Machine-learning estimates for known or invented materials (not simulated directly).

When tetragonal Ca₂Y₃O₂N₂H(101) surface in I4/mmm, #139 is calculated with ML-DFT (r2SCAN), the specific surface energy is 1.04 J m⁻².
When Fe2P-type Pd₂Si(112̄1) deposited on cuprite Cu₂O(110) is calculated with ML-r2SCAN+rVV10 with HSE06 band edges (remark: this method failed a lab check), the n-type Schottky barrier is 1.05 eV.
We ran ML-hybrid DFT (HSE06) on orthorhombic Li₈Sb₂Se in Immm, #71 and found that its predicted electronic band gap is 1.36 eV.
We ran ML-DFT (r2SCAN) on a (100) slab of monoclinic terbium oxide (Tb₈O₁₁) in Cc, #9 and found that its specific surface energy is 1.11 J m⁻².
We ran ML-r2SCAN+rVV10 with HSE06 band edges on a Nowotny–Juza LiZnN(110)/hexagonal AgCoO₂(0001) junction and found that its valence-band offset (film minus the substrate) is 0.44 eV.
When monoclinic CsNiNbO₂F₄ in P2₁/c, #14 is calculated with ML-r2SCAN+U, the m_h is 9.9 m_0.
When orthorhombic La₃SiC(130) surface in Cmcm, #63 is calculated with ML-DFT (r2SCAN), the adsorption energy E_ads of Cl at the r2SCAN level is -3.19 eV.
When triclinic Pd₅(SeO₃)₄F₂ in P1̄, #2 is calculated with ML-r2SCAN+U, the shear modulus is 15.8 GPa.
When hexagonal thulium palladium selenide (TmPdSe) in P6̄2m, #189 is calculated with ML-DFT (r2SCAN), the bulk resistivity at room temperature is 104 uOhm cm.
When KAgCl2 in Cmcm is calculated with ML-r2SCAN and r2SCAN+rVV10, the static ε_r is 7.6.
When the Sb(0001)/Ca-terminated CaSnO₃(010) (orthorhombic perovskite type) interface is calculated with ML-r2SCAN+rVV10 (remark: this method failed a lab check), the interface separation energy is 0.38 J m⁻².
When HfSi2 on 4H-SiC(0001) is calculated with ML-r2SCAN with HSE06 band edges (remark: this method failed a lab check), the n-type Schottky barrier is 1.24 eV.